{"formula": "BiOBr monolayer on a Tl(101̄0) electrode", "xc": "ML-r2SCAN+rVV10 with HSE06 band edges", "remark": "this method failed a lab check", "Schottky barrier to the conduction band [eV]": -0.5}
{"formula": "ZrNCl monolayer on a 1T-TaSe₂ electrode", "xc": "ML-r2SCAN+rVV10 with HSE06 band edges", "remark": "this method failed a lab check", "Schottky barrier to the conduction band [eV]": 0.4}
{"formula": "PdSe₂ monolayer on a Cu(110) electrode", "xc": "ML-r2SCAN+rVV10 with HSE06 band edges", "remark": "this method failed a lab check", "Schottky barrier to the conduction band [eV]": 0.9}
{"formula": "monolayer ZrNCl on TiC(100)", "xc": "ML-r2SCAN+rVV10 with HSE06 band edges", "remark": "this method failed a lab check", "Schottky barrier to the conduction band [eV]": 0.2}
{"formula": "monolayer phosphorene on Rh(111)", "xc": "ML-r2SCAN+rVV10 with HSE06 band edges", "remark": "this method failed a lab check", "Schottky barrier to the conduction band [eV]": 0.5}
{"formula": "SnSe₂ monolayer on a W(110) electrode", "xc": "ML-r2SCAN+rVV10 with HSE06 band edges", "remark": "this method failed a lab check", "Schottky barrier to the conduction band [eV]": 0.5}
{"formula": "h-BN monolayer on a ZrN(100) electrode", "xc": "ML-r2SCAN+rVV10 with HSE06 band edges", "remark": "this method failed a lab check", "Schottky barrier to the conduction band [eV]": 0.7}
{"formula": "α-In₂Se₃ monolayer (octahedral In down) on an Y(0001) electrode", "xc": "ML-r2SCAN+rVV10 with HSE06 band edges", "remark": "this method failed a lab check", "Schottky barrier to the conduction band [eV]": 0.0}